Predictions of a model fitted to DFT for possibly hypothetical materials.

ML-r2SCAN predicts that Pt4CuTe7 (R3, #146) has an estimated band-gap energy of 0.0 eV.